Estimates for ideal, clean interfaces

Formula	Theory	Work of separation [J/m²]
ErMg(111) with a CrB$_{4}$(001) overlayer	ML-r2SCAN+rVV10	3.73
CoGa(111) with a TmAu(110) overlayer	ML-r2SCAN+rVV10	3.33